Estimated by a model fitted to DFT

At the estimated DFT-HSE06 level, the lithium-nitrogen pair (Li_Al–Nᵢ) in 2H-AlN (remark: shallow levels aren't counted) shows a (2-/3-) level relative to the valence band maximum of 4.35 eV.
At the ML-predicted DFT-HSE06 level, the indium-oxygen pair (In_Zn–Oᵢ) in wurtzite ZnO shows a pairing energy ((In_Zn–Oᵢ)[+] formed from In_Zn[+] + Oᵢ[0], energy released on pairing) of -0.09 eV.